Machine-learning estimates, not calculations

ML-predicted r2SCAN+rVV10 gives Cmcm TaB(010) on Fm-3m HoTe(100) a work of separation per unit area of 2.57 J m⁻².
ML-predicted r2SCAN+rVV10 gives Pm-3m MgPd(110) on a Fm-3m indium monotelluride (111) substrate a work of separation per unit area of 1.42 J m⁻².
ML-predicted r2SCAN+rVV10 gives P4_32_12 yttrium pyrogermanate (001) on a P4_2/mnm magnesium antimonate (001) substrate a work of separation per unit area of 2.01 J m⁻².
ML-predicted r2SCAN+rVV10 gives P6_3/mmc tungsten disulfide (0001) on an I4_1/amd SrCu2O2(100) substrate a work of separation per unit area of 0.66 J m⁻².